| Compound | Symmetry | Case | Method | Remark | Result |
|---|---|---|---|---|---|
| In20Ge24Sb25Te31 glass (at.%) | - | - | ML-r2SCAN+rVV10 | a learned potential made the glass | E 34.9 GPa |
| Si2SnPtO8 | P1, no. 1 | - | ML-r2SCAN | - | rigidity modulus 65 GPa |
| RbMnZrF7 | C2/m, no. 12 | - | ML-HSE06 | - | predicted bandgap 5.82 eV |
| NiI2 (2L) | - | - | ML-r2SCAN+rVV10 | this method failed a lab check | interlayer separation energy 0.228 J m-2 |
| Cu2BeSiSe4 | I-42m, no. 121 | - | ML-r2SCAN | without LO-TO splitting | maximum zone-center phonon frequency (no LO-TO splitting) 504 cm^-1 |
| Na2Pr2Dy4N3O9 | P1, no. 1 | - | ML-r2SCAN+U | 4f levels left out | predicted bandgap 1.07 eV |
| HfZr5C4 | C2/m, no. 12 | - | ML-r2SCAN | - | rigidity modulus 96 GPa |
| Lu3Mg3Pt4Sb5 | I-4m2, no. 119 | - | ML-r2SCAN | - | predicted bandgap 0.00 eV |
| amorphous W68Co24Al8 oxynitride with 17% N | - | - | ML-r2SCAN+rVV10 | a learned potential made the glass | E 61 GPa |
| Ba4Hf2Te3SeS4 | I4/mmm, no. 139 | - | ML-r2SCANh | - | predicted bandgap 0.95 eV |
| Ba6Al2O9 | P-31m | (11-1) surface | ML-r2SCAN | - | ionization potential (IP) 3.14 eV |
| Bi2Sn2S7 | Fd-3m | S migration by the vacancy mechanism, charge: -2, path: the easiest | ML-r2SCAN on a learned potential's paths | - | Em 0.77 eV |
| Rb5Ba2H17PdRh2 | P-1 | - | ML-r2SCAN | - | static k value 8.6 |
| KCaBe2As3 | C2/c, no. 15 | substitutional nitrogen impurity at the beryllium site | ML-HSE06 | further charges may be stable | trap level Et − Ev (0/-) 0.25 eV |
| amorphous Hf69Ti15Al8Ba8 oxide | - | - | ML-r2SCAN | a learned potential made the glass | static relative permittivity 18.3 |
| amorphous La52Si45Y3 oxynitride with 26% N | - | - | ML-HSE06 | a learned potential made the glass | predicted E_gap (incl. tail states) 4.21 eV |
| Ca7Zn18Si2Au15 | Pm, no. 6 | (Au_Si + Si_Au) defect complex, charge: 0 | ML-r2SCAN | - | energy required to interchange two atoms on nearby lattice sites -0.05 eV |
| amorphous SiO2–HfO2 dielectric stack whose Bi–In–O interlayer contains 3.6×10¹⁴ cations per square centimetre (50% Bi and 50% In) | - | - | ML-r2SCAN | a learned potential made the glass; this method failed a lab check; the HfO2 is largely crystalline | threshold voltage shift -0.465 V |
| Pt5ZnSi | P4/mmm, no. 123 | - | ML-r2SCAN | - | rigidity modulus 78 GPa |
| Hf4MnPd(210) slab | P4/mmm, no. 123 | - | ML-r2SCAN | - | energy of sulfur adsorption with the regularized-restored SCAN (r²SCAN) functional -3.76 eV |
| Zn0.4375Cd0.1875Mg0.375Se0.5625Te0.4375/Cd0.3125Mg0.6875S0.625Se0.375 interface, coherently strained to (001)-oriented Zn0.0625Cd0.5625Mg0.375Se | - | - | ML-HSE06 with spin–orbit coupling | this method failed a lab check | conduction-band edge of Cd0.3125Mg0.6875S0.625Se0.375 above that of Zn0.4375Cd0.1875Mg0.375Se0.5625Te0.4375 -0.10 eV |
| Au2Ga2Sn | Pmmm | neutral Ga vacancy, Ga-rich | ML-r2SCAN | - | defect formation enthalpy ΔHf 0.61 eV |
| Ta2Co3 | Cmcm | (001) surface | ML-r2SCAN | - | surface energy 2.62 J m-2 |
| interface between Tc3Ti and a-ZrO2 | - | - | ML-r2SCAN | a learned potential made the glass; this method failed a lab check | WF_eff 4.11 eV |